README: all listed values are machine-learned estimates of what the stated method would give and should not be cited as calculations or measurements. Some random noise has been added.

Checked the ML-HSE binding energy of the complex (neutral defects, energy cost of separating the pair) for the (Cd_Ge–Se_Ge) defect complex in zinc-blende Si₀.₅Ge₀.₅ (ordered alloy) and got 1.9 eV.
The ML-HSE binding energy (positive if they attract) (between neutral defects) for an In_Si-Cu_i pair in zinc-blende Si0.5Ge0.5 (ordered alloy structure) is 1.4 eV.
The ML-HSE data give the total complex binding energy (summed formation energies of the neutral constituents minus that of the neutral cluster) for a vacancy with three As on neighbouring lattice sites in Si-I as 5.02 eV.
For the dopant-decorated vacancy S2V in germanium with interstitial palladium attached (remark: all defects neutral), the interstitial trapping energy expected from ML-HSE is 2.1 eV.
For the Zr$_{i}$–H$_{Si}$ complex in zinc blende GeSi (F-43m, #216, compositionally ordered alloy), the E$_{bind}$ for neutral pair from neutral constituents (energy cost of separating the pair) expected from ML-HSE is 2.96 eV.
